Crystal; Space group; System; Method; Remark; Result
Na9Pr6Y4AgSe20; P-1, no. 2; -; ML-r²SCAN+rVV10; -; formation enthalpy -1.89 eV per atom
cubic TmMg (111) on rhombohedral Ca2AsI (0001), fit 3; -; -; ML-r²SCAN+rVV10 with HSE06 band edges; "this method failed a lab check; 4f levels left out"; n-type Schottky barrier 0.70 eV
In0.4375Ga0.5625As0.875P0.125/In0.8125Al0.1875P on InP(110); -; -; ML-HSE06+SOC; this method failed a lab check; valence band lineup (In0.4375Ga0.5625As0.875P0.125 measured from In0.8125Al0.1875P) 0.49 eV
LaHBr2; P63/mmc, no. 194; -; ML-r²SCAN+rVV10; -; predicted energy band gap 4.18 eV
Cu7Pt2Au2; Imm2, no. 44; -; ML-r2SCAN; -; Drude plasma energy ħΩ_p 5.84 eV
amorphous Zn0.9Ga0.1O1.05 on GaN; -; -; ML-r²SCAN with hybrid band edges; "a learned potential made the glass; this method failed a lab check"; conduction band lineup (Zn0.9Ga0.1O1.05 measured from GaN) -0.58 eV
ZnMn2Te3; Cc; Ga on Mn's site; ML-HSE06; further charges may be stable; charge-state transition level (1+/0) referenced to the VBM 1.57 eV
NaAlBi; Pnma; (100) surface; ML-r²SCAN+rVV10; -; surface energy per unit area 0.40 J/m2
amorphous Fe76B18Sn6; -; -; ML-r2SCAN; a learned potential made the glass; formation energy 0.08 eV per atom
Ta2Co (1 0 2) surface; I4/mcm, no. 140; -; ML-r²SCAN+rVV10; -; vacuum work function 4.34 eV
InxGa1−xAs (x = 0.5625)/InxAl1−xP (x = 0.625), pseudomorphic on In0.75Al0.25As(001); -; -; ML-HSE06+SOC; this method failed a lab check; conduction band lineup (In0.625Al0.375P measured from In0.5625Ga0.4375As) 0.84 eV
Ca2Mn3CuGe4; P-4m2, no. 115; -; ML-r2SCAN; -; K_0 71 GPa
ML GaTe in contact with Fe (110); -; -; ML-r²SCAN+rVV10; -; unrelaxed W_sep 1.20 J/m2
RaCaSi; Pnma, no. 62; -; ML-r2SCAN; -; effective mass of holes 1.04 m₀
CuInSiS4; I-4; Sn on In's site; ML-HSE06; further charges may be stable; charge-state transition level (0/1-) referenced to the VBM 1.88 eV
GaAs/Al0.4375Ga0.5625As0.375P0.625, pseudomorphic on GaAs(001); -; -; ML-HSE06+SOC; this method failed a lab check; valence band lineup (GaAs measured from Al0.4375Ga0.5625As0.375P0.625) 0.44 eV
non-crystalline Al0.88N0.12; -; -; ML-r2SCAN; "a learned potential made the glass; the modulus is about 15% above a fully relaxed glass's"; elastic modulus (E) 98 GPa
non-crystalline silicon aluminum oxynitride (Al/(Si+Al) = 0.34, N/(N+O) = 0.51); -; -; ML-r²SCAN+rVV10; a learned potential made the glass; elastic modulus (E) 178 GPa
Zr2TaGa2C2 (01-12) surface; P-3m1, no. 164; -; ML-r2SCAN; -; surface energy per unit area 1.55 J/m2
C9H18As4O6; P1, no. 1; -; ML-r²SCAN+rVV10; -; predicted energy band gap 4.18 eV
arsenic(II) sulfide (0 1 1) surface; P21/c, no. 14; -; ML-r²SCAN+rVV10; -; surface energy per unit area 0.17 J/m2
cubic ScPd3 (111) on hexagonal perovskite Ba5Ta4O15 (0001); -; -; ML-r²SCAN+rVV10 with HSE06 band edges; this method failed a lab check; n-type Schottky barrier 0.29 eV
hexagonal K3P (0001) on a TiO2 (101) (P42/mnm) substrate; -; -; ML-r²SCAN+rVV10 with HSE06 band edges; -; valence band lineup (K3P measured from TiO2) 2.75 eV
non-crystalline bismuth zinc oxynitride (Zn/(Bi+Zn) = 0.37, N/(N+O) = 0.5); -; -; ML-r²SCAN+rVV10; a learned potential made the glass; elastic modulus (E) 51.1 GPa